Machine-learning estimates, not calculations

1. CsCl-type NdCd(111) covered by hexagonal Ti2GaC(0001): estimated r2SCAN+rVV10 W_sep 3.03 J/m^2
2. P21/m TaS3(10-2) on P63/m Nb3Se4(10-10): estimated r2SCAN+rVV10 W_sep 1.1 J/m^2
3. δ-NbN(100) covered by AuCu3-type TmIn3(100): estimated r2SCAN+rVV10 W_sep 2.09 J/m^2
4. cubic TiC(100) covered by cubic PdCu3(110): estimated r2SCAN+rVV10 W_sep 2.46 J/m^2
5. monoclinic Lu2WO6(100) covered by fcc Ag(111): estimated r2SCAN+rVV10 (remark: this method failed a lab check: work of separation) W_sep 0.79 J/m^2
6. InSe(0001) (P-6m2) covered by cubic Ir(111): estimated r2SCAN+rVV10 (remark: this method failed a lab check: work of separation) W_sep 0.98 J/m^2
7. rhombohedral RbHoO2(0001) covered by hexagonal Zn(0001): estimated r2SCAN+rVV10 (remark: this method failed a lab check: work of separation) W_sep 0.36 J/m^2
8. rock-salt HgPo(110) covered by fcc Pt(111): estimated r2SCAN+rVV10 W_sep 2.34 J/m^2